# Approximate values from a learned model for materials that may not exist (not first-principles results)

| compound | space group | system | method | remark | result |
|---|---|---|---|---|---|
| face-centered cubic aluminum(100) deposited on cubic lithium selenide (111), coincidence cell 2 | - | - | ML-r2SCAN+rVV10 with HSE06 band edges | this method failed a lab check | n-type Schottky barrier 2.2 eV |
| amorphous Ge33Te52Se15 | - | - | ML-r2SCAN+rVV10 | a learned potential made the glass | volumetric mass density 5.2 g/cc |
| Co2PtS4 | Fd-3m | - | ML-r2SCAN+rVV10 | - | plasma energy ħω_p 3.1 eV |
| AuMn5Ti6 | Immm | (101) face | ML-GGA-PBEsol | - | γ_surf 2.6 J/m^2 |
| Ag2SiO3 | Cc | (010) surface, from the bulk band edges | ML-HSE | - | ionization potential (IP) 6.8 eV |
| amorphous Ta0.55Zr0.17Y0.15Nb0.13O2.27 | - | - | ML-r2SCAN+rVV10 | a learned potential made the glass | volumetric mass density 6.7 g/cc |
| GaLa4N5 | I4 | neutral nitrogen vacancy (VN), nitrogen-rich environment | ML-r²SCAN | - | formation enthalpy 1.3 eV |
| zirconium carbide contact on boron phosphide (001) | - | - | ML-r²SCAN | - | interfacial energy σ 1.1 J/m^2 |
| K6Sn3Bi2S10 | C2/m | - | ML-r2SCAN+rVV10 | - | bulk elastic modulus 28 GPa |
| Ir3Al on amorphous HfSiO4 | - | - | ML-r²SCAN | a learned potential made the glass | unrelaxed interfacial separation energy per unit area 1.4 J/m^2 |
| BaCr10In6O40 | F-43m | - | ML-HSE06+D3 | - | predicted Eg 3.6 eV |
| 1L zirconium triselenide on a palladium(110) electrode | - | - | ML-r2SCAN+rVV10 | - | unrelaxed separation energy per unit area 2.0 J/m^2 |